# Estimates from a network trained on simulations (not first-principles results)

| compound | space group | system | theory | remark | result |
|---|---|---|---|---|---|
| Ti8BeB15 | P-6m2, hexagonal | - | ML-r2SCAN meta-GGA | - | formation enthalpy -1.05 eV/atom |
| La2O3(110) [Ia-3]/CdS(110) [F-43m] | - | - | ML-r2SCAN+rVV10 with HSE06 band edges | - | VBO (La2O3 − CdS) -0.72 eV |
| CdZn3Te4 | Amm2 | - | ML-r2SCAN+rVV10 | - | electron effective mass m* 0.119 m₀ |
| Sr2HfGeO6 | I4/m, tetragonal | rhodium interstitial | an ML model of the study of a defect (r2SCAN, against HSE06's band edges) | further charges may be stable | E_form (mid-gap Fermi level, growth conditions favoring the defect) 6.25 eV |
| W6PoSe5S6 | C2/m, monoclinic | - | ML-r2SCAN and r2SCAN+rVV10 | - | static k value 12.4 |
| Ni2Ga2O5(0001) surface | R3, rhombohedral | - | ML-r2SCAN meta-GGA | - | ionization potential 5.21 eV |
| CuScW2O8 | P-1, triclinic | - | ML-r2SCAN, quasi-harmonic to first order | - | mean linear thermal expansion coefficient at 300 K from r2SCAN 5.2 ppm/°C |
| hafnium-germanium-tellurium-sulfur glass (11 at.% Hf, 30 at.% Ge, 39 at.% Te and 20 at.% S) | - | - | ML-r2SCAN+rVV10 | a learned potential made the glass | elastic modulus (E) 28.0 GPa |
| RbIO3(11-20) [R3m] deposited on TiO2(101) [I4_1/amd] | - | - | ML-r2SCAN+rVV10 | this method failed a lab check | ideal work of separation (W_sep) 0.67 J m-2 |
| Ag3Zn2F7 | I4/mmm, tetragonal | fluorine-on-silver antisite defect | ML-HSE06 hybrid DFT | further charges may be stable | (0/-) CTL above the VBM 0.97 eV |
| PbHf0.75Sn0.25O3/Sr0.5Ca0.5Hf0.75Sn0.25O3 on SrSnO3(001) | - | - | an ML model of a dielectric-dependent hybrid with spin–orbit coupling | this method failed a lab check | VBO (PbHf0.75Sn0.25O3 − Sr0.5Ca0.5Hf0.75Sn0.25O3) 1.26 eV |
| BaNiZnS2 | P4/nmm | - | ML-r2SCAN meta-GGA | - | modulus of elasticity in shear 33.5 GPa |